crystal	symmetry	system	method	migration barrier [eV]
HgMg7Te8	F-43m, #216	migration of the Mg vacancy, ion charge: 2, path: the easiest	ML-HSE06 on a learned potential's paths	0.8
AlLa	Cmcm, #63	interstitial Al diffusion, path: the easiest	ML-r²SCAN on a learned potential's paths	0.7